Estimates, from a fitted model

For each compound: ML-estimated modulus of compression [GPa]; ML-estimated coefficient of thermal conductivity [W/(m K)]; ML-estimated hardness [GPa]; ML-estimated Debye characteristic temperature [K]; ML-estimated Young's modulus [gigapascals]
F$_{2}$: 4.01, 2.33, 0.52, 160, 8.9
Fe$_{2}$O$_{12}$Si$_{3}$Sr$_{3}$: 136, 5.3, 11.4, 600, 182
HfB$_{1.94}$Bi$_{0.06}$O$_{5}$: 187, 6.4, 15.0, 600, 251
tetragonal CaNiB$_{0.97}$N$_{0.893}$C$_{0.047}$ [P4/nmm, No. 129]: 127, 18.9, 8.4, 520, 171
ClFeO$_{2}$Pb: 60, 2.37, 1.95, 230, 61
BaCoGe3: 71, 17.5, 4.12, 300, 108
Zn$_{0.86}$Fe$_{0.14}$Se: 60, 3.67, 1.84, 260, 70
YRu$_{3.9}$V$_{0.1}$P$_{12}$: 176, 6.9, 11.5, 580, 245
CeV$_{2}$: 74, 10.1, 2.51, 180, 50
Ag$_{3}$Ge$_{2}$Ni: 109, 25.0, 2.66, 240, 89
Zr0.01Ti0.99H1.5: 135, 21.4, 6.7, 620, 142
Bi$_{2}$FeTe$_{4}$: 28.3, 1.38, 1.11, 150, 39.9
HoS$_{2}$: 92, 2.59, 4.18, 310, 119
H$_{9}$ReSr: 26.5, 2.23, 1.79, 320, 44.5
In0.73Ag0.27S: 55, 1.38, 1.79, 220, 48.4
Rb3Yb3Sc5AgO14: 122, 2.91, 8.7, 420, 156
Hf4Zr3SiS16: 43.6, 2.41, 3.35, 260, 61
RbOs2Te6: 39.8, 3.17, 2.21, 160, 53
cubic Ga$_{3}$La [Pm$\bar{3}$m, No. 221]: 66, 27.7, 2.24, 280, 98
Nb$_{2}$S$_{5}$Yb$_{3}$: 91, 2.72, 3.92, 300, 133
Hg$_{3}$O$_{8}$V$_{2}$: 71, 1.76, 3.12, 230, 60
Mo$_{0.84}$Co$_{0.16}$: 265, 20.7, 7.4, 420, 294
InCo2Tb2: 81, 5.7, 4.40, 260, 99
Rb2Li2Nd4Nb2O13: 86, 1.27, 6.3, 370, 117